Properties predicted by machine learning for known or invented materials (not first-principles results)

At the ML-r2SCAN level, the (100) surface of Cu2ZrGe [Cmcm] shows a WF of 4.36 eV.

According to ML-r²SCAN on a learned potential's paths, iron diffusion via vacancies in Fe4ScP2 [P42/mnm] (path: the easiest) has a migration energy of 0.95 eV.

At the ML-r2SCAN level, the (Mg_Ca + Ca_Mg) defect complex in Mg10YLa3Ca2 [Cmmm] (charge: 0) shows an antisite pair formation energy (nearby sites) of 0.36 eV.

According to ML-r2SCAN, the a-HfO2/crystalline Tl interface (remark: a learned potential made the glass) has an unrelaxed work of separation of 0.26 J m⁻².

At the ML-r²SCAN+rVV10 with HSE06 band edges level, the AuAl2(111)/ML MoSi2N4 contact (remark: this method failed a lab check) shows a barrier height ΦBn of 0.35 eV.

At the ML-r²SCAN+rVV10 level, monolayer ZrSe2 on Cd(10-10) shows an unrelaxed work of separation W_sep of 0.50 J m⁻².

According to ML-r2SCAN, Cr2ZnTa8GeC5 [Cmcm] has a bulk resistivity at room temperature of 66 μΩ-cm.

According to ML-r2SCAN, the a-ZrO2/crystalline W3Ru interface (remark: a learned potential made the glass) has an unrelaxed work of separation of 3.07 J m⁻².

According to ML-HSE06 + SOC, Zn0.375Cd0.625S0.4375Te0.5625/Hg0.5Cd0.5Se on InP(001) (remark: this method failed a lab check) has a hole barrier from the first layer into the second layer of 0.17 eV.

According to ML-r2SCAN, Co2Ca5N6 [Cmc21] has a predicted Eg of 0.43 eV.

According to ML-r2SCAN, CaLi2SiO4 [I-42m] has a ΔEf of -2.92 eV per atom.

According to ML-r2SCAN, amorphous Se68Si32 oxide (remark: a learned potential made the glass) has a static dielectric constant of 7.26.

At the ML-r²SCAN with hybrid band edges level, a-La0.7Hf0.3S1.2N0.3/GaN (remark: a learned potential made the glass; this method failed a lab check) shows an electron barrier from the semiconductor into the insulator of 0.93 eV.

At the ML-r2SCAN level, Al7Mg2Cd3 [C2] shows a shear modulus of elasticity of 23.9 GPa.

At the ML-r²SCAN+rVV10 level, amorphous SiO2-Al2O3-CaO (27.9 mol% CaO and 16.3 mol% Al2O3, balance SiO2) (remark: a learned potential made the glass) shows a density of 2.66 g/cc.

According to ML-r2SCAN, V3Ir on AlP(001) has an interfacial energy of 1.29 J m⁻².

According to ML-r²SCAN+rVV10, the (110) surface plane of GaRh3Zr [Pm-3m] has a surface formation energy of 2.46 J m⁻².

According to ML-r2SCAN, the point defect V(In)[0] in SnIn6Zn [C2/m] (In-rich) has a defect formation energy of 0.28 eV.

According to ML-r2SCAN, the a-ZrO2/crystalline Sr3WN4 interface, with 4.5 O/nm² at the interface (remark: a learned potential made the glass) has an unrelaxed work of separation of 3.40 J m⁻².

According to ML-r2SCAN, SnCa2O4 [P21/c] has a bulk modulus B of 120 GPa.

At the ML-r2SCAN level, LaScH2O2 [I-42d] (temperature: 300) shows an average LTC at 300 K excluding isotope scattering, from r2SCAN Boltzmann transport calculations of 6.9 W m-1 K-1.

At the ML-r2SCAN level, GaN(10-10) contacted by IrGa shows an interfacial energy of 1.24 J m⁻².

At the ML-HSE06 + SOC level, the GaAsSb (Sb content 50%)–In0.125Al0.1875Ga0.6875As heterointerface on a (001) GaAs substrate (remark: this method failed a lab check) shows a hole barrier from the first layer into the second layer of 0.70 eV.

At the ML-r2SCAN level, Sn10Ba7 [R-3m] shows a bulk modulus B of 31.1 GPa.